Estimated by a model fitted to DFT

Within ML-estimated r2SCAN+rVV10, MgAg(110) [Pm-3m] grown on Sb2Se3(100) [Pnma] (remark: this method failed a lab check: work of separation) is found to have a W_sep of 1 J m-2.
Within ML-estimated r2SCAN+rVV10, ZrC(100) [Fm-3m] grown on Cu6Sn5(001) [C2/c] is found to have a W_sep of 2 J m-2.
Within ML-estimated r2SCAN+rVV10, TiGa3(001) [I4/mmm] grown on Zr3Si(100) [P42/n] is found to have a W_sep of 3.3 J m-2.
Ag2SO4(011) [Fddd] grown on BaMgF4(010) [Cmc21] was studied in ML-estimated r2SCAN+rVV10, where its W_sep equals 0.7 J m-2.
Within ML-estimated r2SCAN+rVV10, Pm-3m AuZn(100) on I4/mmm MoSi2(110) is found to have a W_sep of 2.7 J m-2.
P4/nmm PbClF(001) on Fm-3m K2Te(111) was studied in ML-estimated r2SCAN+rVV10, where its W_sep equals 0.2 J m-2.
YB2(10-11) [P6/mmm] grown on HgCdO2(11-1) [C2/m] was studied in ML-estimated r2SCAN+rVV10 (remark: this method failed a lab check: work of separation), where its W_sep equals 3.3 J m-2.
Within ML-estimated r2SCAN+rVV10, Sn(100) [I41/amd] grown on Bi2Al4O9(100) [Pbam] (remark: this method failed a lab check: work of separation) is found to have a W_sep of 0.3 J m-2.
Ir4Si5(001) [P21/m] grown on TlF3(010) [Pnma] was studied in ML-estimated r2SCAN+rVV10 (remark: this method failed a lab check: work of separation), where its W_sep equals 3.5 J m-2.
ZnS(10-10) [P63mc] grown on PbSe(111) [Fm-3m] was studied in ML-estimated r2SCAN+rVV10, where its W_sep equals 0.4 J m-2.
C(0001) [P63/mmc] grown on Pt(100) [Fm-3m] was studied in ML-estimated r2SCAN+rVV10, where its W_sep equals 0.6 J m-2.
Nb3B2(110) [P4/mbm] grown on GaN(110) [F-43m] was studied in ML-estimated r2SCAN+rVV10 (remark: this method failed a lab check: work of separation), where its W_sep equals 3.8 J m-2.
Within ML-estimated r2SCAN+rVV10, Ag(111)/rhenium trioxide-type ReO3(110) (remark: this method has passed no lab check, and failed one on pairs that react) is found to have a W_sep of 0.7 J m-2.
Sb(0001)/Al-terminated 312 MAX-type Ti3AlC2(0001) was studied in ML-estimated r2SCAN+rVV10 (remark: this method has passed no lab check, and failed one on pairs that react), where its W_sep equals 0.9 J m-2.
Within ML-estimated r2SCAN+rVV10, Ta5N6(0001) [P63/mcm] grown on BaNbO3(111) [Pm-3m] is found to have a W_sep of 2 J m-2.
TaB(111) [Cmcm] grown on YbIn(100) [Pm-3m] was studied in ML-estimated r2SCAN+rVV10, where its W_sep equals 2.8 J m-2.